ML-DFT-r2SCAN predicts that a CoPb gate on a-HfO₂ (remark: a learned potential made the glass) has a unrelaxed work of separation of 0.19 J/m².